Rough figures, taken from calculations and perturbed at random.

For the association energy for C(Si)× + Mg(Si)′ -> (C(Si)-Mg(Si))′ (positive if bound) for the Mg(Si)–C(Si) pair in 4H-SiC (No. 186), the approximate hybrid DFT (HSE06) value is 0.56 eV.
For the H(i)–N(O) pair in cubic In2O3 (remark: N_O–H_i(+4) may not be converged), the approximate PBE0 association energy for N(O)••• + H(i)• -> (N(O)-H(i))•••• (positive if bound) is about -0.8 eV.
System: a vacancy of Mo next to interstitial H in 2H-MoS2 (P63/mmc); functional: approximate hybrid DFT (HSE06); association energy for E_F at the VBM (positive if bound): 1.21 eV.
For the association energy for Mo(In)•• + F(i)′ -> (Mo(In)-F(i))• (positive if bound) for the F(i)–Mo(In) pair in cubic In2O3 (remark: F_i can rearrange into a lower defect), the approximate DFT (r2SCAN) value is 0.52 eV.
The approximate hybrid DFT (HSE06) data give the association energy for B(Si)′ + H(i)• -> (B(Si)-H(i))× (positive if bound) for the H(i)–B(Si) pair in 4H-SiC as about 2.26 eV.
Using approximate hybrid DFT (HSE06), we find that the association energy for E_F at midgap (positive if bound) for the O(i)–N(Ge) pair in Ge is 0.6 eV.
In the approximate PBE0 description of the Li(Zn)–Al(Zn) pair in InGaZnO4 (No. 10, compositionally ordered alloy), the association energy for Al(Zn)• + Li(Zn)× -> (Al(Zn)-Li(Zn))• (positive if bound) is about 0.21 eV.
The short answer is that the approximate PBE0 association energy for Ga(Zr)′ + Ge(Zr)′′ -> (Ga(Zr)-Ge(Zr))′′′ (positive if bound) for the Ge(Zr)–Ga(Zr) pair in monoclinic ZrO2 (No. 14) is about -0.3 eV.
Based on approximate hybrid DFT (HSE06), the association energy for Sn(Si)× + Cl(i)× -> (Sn(Si)-Cl(i))× (positive if bound) for the Cl(i)–Sn(Si) pair in Si is estimated at about 0.13 eV.
The predicted association energy for Y(Al)× + Va(N)•• -> (Y(Al)-Va(N))•• (positive if bound) for the Va(N)–Y(Al) pair in AlN, using approximate PBE0, is about 1.39 eV.
Question: For the H(i)–C(O) pair in monoclinic Ga2O3, what is the association energy for C(O)× + H(i)• -> (C(O)-H(i))• (positive if bound) in approximate DFT (r2SCAN)? Answer: 0.2 eV.
